Rough figures, taken from calculations and perturbed at random.

For a nearest-neighbor B_{Si}–La_{Hf} pair in hafnon (HfSiO₄) (remark: the host may rearrange around B_Si–La_Hf(+1)), approximate HSE06 gives the Eb for Fermi energy at the valence band edge (positive if bound) as 0.56 eV.
The table lists the approximate PBE0 trap level Et − Ev (0/−1) for a nearest-neighbor N_{O}–Y_{La} pair in hexagonal La₂O₃ as about 2.7 eV.
Approximate HSE06 predicts the electron barrier from GaN into AlN for the interface of AlN on GaN(0001) to be about 1.42 eV.
Turning to a nearest-neighbor La_{Hf}–La_{Hf} pair in monoclinic HfO₂, the approximate r2SCAN lowest calculated energy vs. the NN pair (charge -2, separation 4.54 Å) amounts to -0.13 eV.
The value we adopt for the approximate HSE06 segregation energy from bulk Si₀.₇₅Ge₀.₂₅ of the Si₀.₇₅Ge₀.₂₅/Si(001) interface containing Li interstitials (1.69×10¹⁴ per cm²) (remark: the alloy is an ordered stand-in) is 0.02 eV.
Note on a nearest-neighbor Al_{Hf}–Ta_{Hf} pair in HfZrO₄ (hafnium zirconium oxide) (Pc, monoclinic, an ordered alloy): Eb for neutral defects (positive if bound) with approximate HSE06 is about 4.15 eV.
At the approximate r²SCAN+rVV10 with HSE06 band edges level, the hole barrier from the bottom layer into the top layer for GeBi₂Te₄/MoSeTe bilayer (remark: this method failed a lab check: barrier for holes) is -0.45 eV.
The value we adopt for the approximate r2SCAN metastable trap level Et − Ev (0/−1) of a nearest-neighbor Sr_{Hf}–Sr_{Hf} pair in HfZrO₄ (hafnium zirconium oxide) (Pc, monoclinic, an ordered alloy) (remark: the host may rearrange around Sr_Hf–Sr_Hf(0)) is 0.5 eV.
